Surrogate-model predictions

estimated r2SCAN+rVV10 predicts that tetragonal Ta4N5(001) deposited on monoclinic tantalum diarsenide (20-1) has a work of separation of 1.72 J/m².
estimated r2SCAN+rVV10 gives orthorhombic molybdenum diphosphide (010) deposited on orthorhombic GaO2H(100) (remark: this method failed a lab check: work of separation) a work of separation of 0.2 J/m².
estimated r2SCAN+rVV10 predicts that scheelite-type calcium tungstate (001) with a tantalum(110) overlayer (remark: this method failed a lab check: a work of adhesion's change between two substrates) has a work of separation of 1.68 J/m².
estimated r2SCAN+rVV10 gives TaN-terminated tantalum nitride (0001) (ε-TaN type) with a tungsten(110) overlayer (remark: this method has passed no lab check, and failed one on pairs that react) a work of separation of 3.96 J/m².
estimated r2SCAN+rVV10 predicts that I41md NbP(101) on Pnma SrY2O4(001) (remark: this method failed a lab check: work of separation) has a work of separation of 1.4 J/m².
estimated r2SCAN+rVV10 gives FeB-type titanium monoboride (101) with a platinum(001) overlayer (remark: this method has passed no lab check, and failed one on pairs that react) a work of separation of 5.15 J/m².
estimated r2SCAN+rVV10 predicts that P63/mmc Ti(0001) on Cmcm SrSn(001) has a work of separation of 1.95 J/m².
estimated r2SCAN+rVV10 gives cubic iridium(110) deposited on orthorhombic dimolybdenum carbide (010) a work of separation of 5.38 J/m².
estimated r2SCAN+rVV10 gives cubic copper(110) deposited on hexagonal ruthenium(10-11) a work of separation of 3.83 J/m².
estimated r2SCAN+rVV10 gives rhombohedral RbTbS2(10-11) deposited on rhombohedral RbLuSe2(10-11) a work of separation of 0.65 J/m².
estimated r2SCAN+rVV10 predicts that orthorhombic BaCu4S3(021) deposited on hexagonal InGaO3(11-20) has a work of separation of 1.11 J/m².
estimated r2SCAN+rVV10 predicts that trigonal titanium diselenide (0001) deposited on hexagonal lanthanum bromide (10-10) (remark: this method failed a lab check: work of separation) has a work of separation of 0.2 J/m².
estimated r2SCAN+rVV10 gives silica(110) (rutile type) with a tantalum(110) overlayer (remark: this method failed a lab check: a work of adhesion's change between two substrates) a work of separation of 1.72 J/m².
estimated r2SCAN+rVV10 predicts that cubic YIr2(110) deposited on orthorhombic scandium monogermanide (001) has a work of separation of 3.91 J/m².
estimated r2SCAN+rVV10 gives Fm-3m Cs2TeBr6(100) on Pa-3 FeS2(100) a work of separation of 0.26 J/m².
estimated r2SCAN+rVV10 gives orthorhombic V6Si5(011) deposited on orthorhombic Pd3Te2(010) a work of separation of 2.73 J/m².
estimated r2SCAN+rVV10 gives hexagonal osmium(0001) deposited on orthorhombic FeAl6(111) a work of separation of 4.4 J/m².
estimated r2SCAN+rVV10 gives cubic barium selenide (100) deposited on tetragonal NaMgAs(001) a work of separation of 0.36 J/m².
estimated r2SCAN+rVV10 predicts that tetragonal niobium phosphide (101) deposited on trigonal platinum ditelluride (0001) has a work of separation of 1.14 J/m².
estimated r2SCAN+rVV10 gives tetragonal Nb5Se4(110) deposited on orthorhombic Ti9Se2(010) a work of separation of 1.81 J/m².
estimated r2SCAN+rVV10 predicts that titanium dioxide (100) (rutile type) with a cobalt aluminide (110) overlayer (remark: this method failed a lab check: a work of adhesion's change between two substrates) has a work of separation of 1.25 J/m².
estimated r2SCAN+rVV10 predicts that cubic thorium(100) deposited on cubic lanthanum monotelluride (100) has a work of separation of 1.22 J/m².
estimated r2SCAN+rVV10 predicts that Pm-3m Pd3Sn(110) on Pnma NiGe(001) has a work of separation of 3.22 J/m².
estimated r2SCAN+rVV10 gives trigonal Mg4Nb2O9(0001) deposited on rhombohedral zinc metagermanate (0001) a work of separation of 2.33 J/m².
estimated r2SCAN+rVV10 predicts that tetragonal magnesium fluoride (100) deposited on hexagonal lithium peroxide (10-12) has a work of separation of 1.58 J/m².
estimated r2SCAN+rVV10 predicts that cubic ScPd3(100) deposited on cubic calcium fluoride (111) (remark: this method failed a lab check: work of separation) has a work of separation of 0.75 J/m².
estimated r2SCAN+rVV10 gives P4/mmm NbRu(101) on P63/mmc TiSe(10-10) a work of separation of 2.53 J/m².
estimated r2SCAN+rVV10 gives Fd-3m TiW(110) [bcc (110)] on Fd-3m YIr2(110) a work of separation of 4.96 J/m².
estimated r2SCAN+rVV10 predicts that cubic lead(111) deposited on hexagonal CaAgP(0001) (remark: this method failed a lab check: work of separation) has a work of separation of 0.82 J/m².
estimated r2SCAN+rVV10 gives R-3m RbLaS2(10-11) on P4/nmm PrOBr(001) a work of separation of 0.23 J/m².
estimated r2SCAN+rVV10 predicts that cubic molybdenum(110) deposited on orthorhombic silicon diselenide (100) (remark: this method failed a lab check: work of separation) has a work of separation of 2.45 J/m².
estimated r2SCAN+rVV10 predicts that tetragonal molybdenum dioxide (001) deposited on silica(001) (P4_12_12) (remark: this method failed a lab check: work of separation) has a work of separation of 3.44 J/m².